Estimates, from a fitted model

For each compound: ML-estimated a lattice parameter [angstroms]; ML-estimated microhardness [HV]; ML-estimated enthalpy of formation ΔH_f [eV/atom]; ML-estimated volume per atom [Å³]
Cd2MnSn (Fm-3m) | 6.78, 156, -0.03, 20
Sr5Sn2.75Au0.25 (I4/mcm) | 9.03, 177, -0.68, 37
NaFeGaF6 (P42/mnm) | 6.272, 307, -2.82, 12.4
FeMnRhSi (F-43m) | 5.881, 798, -0.47, 12.2
NdSiSn (I41md) | 4.472, 333, -0.67, 24
BiCu2Nd (Fm-3m) | 6.103, 286, -0.48, 21
OTm (Pm-3m) | 4.158, 945, -3.11, 13.6
NbY (Fm-3m) | 3.780, 133, 0.03, 24
H6Na2O6Zr (R-3) | 5.966, 169, -1.79, 9.9
K2Ga1.8Fe0.2B2O7 (P321) | 8.79, 525, -2.41, 14.4
Li2VAgO4 (Fm-3m) | 6.159, 352, -2.03, 11.7
Ca3H2Lu2O5 (I4/mmm) | 3.940, 589, -2.86, 13.2
Al1.01Co0.495Ni0.4653Cu0.0297 (Pm-3m) | 3.685, 563, -0.59, 12.0
LaNi2As0.2Ge1.8 (I4/mmm) | 4.380, 507, -0.71, 17.2
Si2TbTl2 (P-3m1) | 4.194, 234, -0.26, 23
BFe4Tm (P6/mmm) | 5.500, 852, -0.26, 12.7
Ca3.96Sr0.04IrO6 (R-3c) | 9.22, 845, -2.66, 12.7
LaScGa6 (Pm-3m) | 4.401, 230, -0.58, 19.4
LaPd4Y12 (Im-3) | 11.06, 212, -0.49, 28
Sm2Ge9Ru5 (I4/mmm) | 8.48, 671, -0.50, 17.0
Cs2CaAs4O12 (P4/mmm) | 7.88, 390, -1.90, 17.3
V2As0.64P0.36C (P63/mmc) | 3.118, 703, -0.63, 11.6
Dy7Pb23Pt6 (P-3m1) | 6.91, 187, -0.50, 26
Ce16Al10Cu3 (P-62m) | 10.01, 301, -0.39, 26